formula, symmetry, system, theory, E_f (close antisite pair) [eV]
monoclinic NiMo2Te4, C2/m, "nickel–molybdenum anti-site defect pair, charge: 0", ML-r2SCAN, 1.60
monoclinic Y3Pd7As4, C2/m, "yttrium–palladium anti-site defect pair, charge: 0", ML-r2SCAN, 2.21
tetragonal Sc3Si6Sn3Ir7, I4mm, "iridium–tin anti-site defect pair, charge: 0", ML-r2SCAN, 2.83
Hf4Ti10B2C10N, C2/m, "B and Ti on each other's sites, charge: 0", ML-r2SCAN, 7.38
tetragonal Ti5MoSb2, I4/mmm, "molybdenum–titanium anti-site defect pair, charge: 0", ML-r2SCAN, -0.05
hexagonal YCrAl, P6_3/mmc, "aluminum–chromium anti-site defect pair, charge: 0", ML-r2SCAN, 0.35
Ni3MoO6, R3, "Ni and Mo on each other's sites, charge: 0", ML-r2SCAN, 2.44
hexagonal AlHf3N2, P6_3/mmc, "hafnium–aluminum anti-site defect pair, charge: 0", ML-r2SCAN, 2.73
tetragonal CoNbO4, I4_1md, "cobalt–niobium anti-site defect pair, charge: 0", ML-r2SCAN, 0.61
PdS2, Pbca, "Pd and S on each other's sites, charge: 0", ML-r2SCAN+rVV10, 2.97
tetragonal ordered In0.5Al0.5N, I-42d, "aluminum–indium anti-site defect pair, charge: 0", ML-r2SCAN, 0.76
cubic NiRhInCo, F-43m, "indium–nickel anti-site defect pair, charge: 0", ML-r2SCAN, 0.45
orthorhombic Zr3Co6Si5, Pmmn, "zirconium–cobalt anti-site defect pair, charge: 0", ML-r2SCAN, 2.73
orthorhombic Sr2HfP4, Fdd2, "hafnium–strontium anti-site defect pair, charge: 0", ML-r2SCAN+rVV10, 2.42
hexagonal Sc2SnO5, P6_3/mmc, "tin–scandium anti-site defect pair, charge: 0", ML-r2SCAN, 0.51
orthorhombic Mg2SiO4, Pnma, "magnesium–silicon anti-site defect pair, charge: 0", ML-r2SCAN, 3.96